Machine-learning estimates for materials that may not exist (not simulated directly)

ML-r2SCAN with HSE06 band edges run on CdAcS2Cl (No. 62), Zr_{Ac} center (remark: further charges may be stable) finished: transition level above valence band (0/-1) = 3.0 eV